{"compound": "orthorhombic Li₃V₃B₆HN₂", "space_group": "C222", "method": "ML-GGA-PBEsol", "E_f [eV per atom]": -0.77}